Surrogate-model predictions

Calculations on Ni3P(110) (I-4) on TiW(110) (Fd-3m) [bcc (110)] with ML-r²SCAN+rVV10 yield an ideal work of separation of 4.26 J m⁻².

With ML-r²SCAN+rVV10, we obtain for P63/mcm Ta5N6(0001) on Fm-3m Co(100) an ideal work of separation of 2.78 J m⁻².